# Output of a DFT surrogate for real and hypothetical materials

orthorhombic K$_3$NaSrSi$_3$O$_9$ [Cmc2$_1$] by ML-DFT (r2SCAN) => static dielectric constant ε$_0$ 7